Calculated results with some random noise added

With approximate HSE06, we obtain for a vacancy on the carbon site paired with a hydrogen interstitial in 4H-SiC a E(+3/+1) − E_VBM of 1 eV.
Calculations on Be on Ga's site next to S on N's site in wurtzite GaN with approximate HSE06 yield a pair binding energy for a Fermi level at mid-gap of 0.87 eV.
Calculations on the nearest-neighbour pair of one Sn atom in place of a host Hf atom and one W atom in place of a host Hf atom in monoclinic HfO2 with approximate HSE06 yield a Fermi-level-dependent binding energy at the host's own trapped hole's level of 0.23 eV.
With approximate HSE06, we obtain for La on the Ca sublattice next to a single H interstitial in CaF2 (Fm-3m) (remark: the host may rearrange around La_Ca–H_i(-1); the host may rearrange around La_Ca–H_i(-2)) a ε(-1/-2) measured down from the conduction band edge of -0.16 eV.